Learned estimates of DFT results:

With ML-r2SCAN, we obtain for copper gold sulfide (CuAu3S5) (P4/nmm) a plasma frequency of 1.6 eV. Calculations on CeSi6Ir4 (C2/c) with ML-r2SCAN yield a plasma frequency of 1.9 eV. With ML-r2SCAN, we obtain for V2Si3Mo4C3 (R-3m) a plasma frequency of 4.4 eV. Calculations on the Ni-In-Zn compound Ni3In8Zn3 (Immm) with ML-r2SCAN yield a plasma frequency of 5.1 eV. Calculations on Sr2TaGa5Ir3Rh6 (Immm) with ML-r2SCAN yield a plasma frequency of 3.2 eV. Calculations on La10Al5Br4 (I4/mcm) with ML-r2SCAN+rVV10 yield a plasma frequency of 1.4 eV. Calculations on KPtPb4 (Immm) with ML-r2SCAN, from the Fermi surface yield a mean plasma frequency of 3.3 eV. With ML-r2SCAN, we obtain for ZnGeSb2 (P-4m2) a plasma frequency of 1.2 eV. Calculations on the Ba-Zr-Ca compound Ba2Zr2Ca5 (Imma) with ML-r2SCAN+U yield a plasma frequency of 1.4 eV. With ML-r2SCAN, we obtain for the Ta-Mo-Au compound TaMoAu6 (P4/mmm) a plasma frequency of 3.9 eV. Calculations on the Nb-Ni-Al compound Nb4NiAl5 (P4/mmm) with ML-r2SCAN yield a plasma frequency of 4.6 eV. With ML-r2SCAN, we obtain for the Y-Ag compound YAg7 (Fm-3m) a plasma frequency of 5.1 eV. With ML-r2SCAN, we obtain for titanium tin nitride (Ti3SnN) (P4/mmm) a plasma frequency of 2.6 eV. With ML-r2SCAN, we obtain for the Rh-Cu compound RhCu8 (I4/mmm) a plasma frequency of 5.5 eV. Calculations on the Zn-Co compound Zn2Co17 (R-3m) with ML-r2SCAN yield a plasma frequency of 5.7 eV. Calculations on V4TiGa4 (I4/mmm) with ML-r2SCAN yield a plasma frequency of 2.3 eV.